Estimates, from a fitted model

Columns: ML-estimated thermal expansion coefficient [10⁻⁶/K]; ML-estimated Debye temperature [K]; ML-estimated enthalpy of formation [eV/at.]; ML-estimated thermal conductivity [W/(m K)]; ML-estimated volume per atom [Å³]
Mg3Al2Sn3O12: 6.7 571 -2.7 4.84 10.77
TbBi2ClS4: 15.2 220 -1.1 0.70 23.9
Hf4Nb0.2Ta0.8C4.7: 7.4 547 -1.0 28.3 12.35
TiMn2Si: 11.4 577 -0.53 13.1 12.51
Zn0.76Cu0.24O: 6.4 388 -1.5 8.7 11.53
SrIn: 20.8 189 -0.50 17.4 33.9
Ca0.99Sr0.01CO3: 20.6 497 -2.5 1.98 11.83
Rb4Cr8TeO26: 23.4 241 -1.9 1.80 16.53
Mg0.98Zn0.02Ag0.95Sb: 21.0 221 -0.27 4.57 22.5
P63/m La2Co12As7: 13.5 370 -0.49 2.15 14.27
SnGeO4: 4.7 614 -2.0 36.9 10.64
P2SO6: 22.0 303 -1.9 3.71 13.88
KBaBr3: 35.4 150 -2.4 0.80 36.9
Ti0.94Zr0.06Te2: 15.8 195 -0.79 5.2 26.8
NaLi2I2Br: 48.3 191 -1.6 0.66 27.7
Cr2B0.9Ir2.1: 9.2 390 -0.25 6.3 11.95
Ti5SiSe2: 11.6 423 -1.0 3.97 16.17
Ca4DyFe3O10: 9.8 475 -2.8 3.74 12.51
Ru7B2.75Si0.25: 8.5 451 -0.18 12.3 11.54
TaC0.882N0.098: 6.7 554 -0.76 35.1 11.04
LiCo0.84Ga0.16S2: 12.6 329 -0.9 4.09 17.84
Ni0.59Ca0.41Cr2O4: 8.0 586 -2.3 5.3 10.24
Mn0.35Co0.65: 10.3 430 -0.12 48.1 12.03
Mn5Ge3Ni: 17.6 370 -0.23 6.1 13.60
Cs2AgF3: 26.1 154 -2.3 0.56 24.2
I4/mmm La0.5Nd0.5C2: 11.1 299 -0.30 18.6 16.26
Sr3Nd2Ge3O12: 9.4 427 -3.0 2.32 14.21
Mo0.99W0.01: 5.1 454 -0.03 157 15.52
ErAsO4: 5.4 440 -2.7 9.2 12.83
Rb2Fe3F9: 15.6 352 -2.7 2.33 14.82
Mo0.96V0.04: 5.5 454 -0.02 128 15.40
BaSnGa2S6: 10.7 251 -1.2 0.91 24.4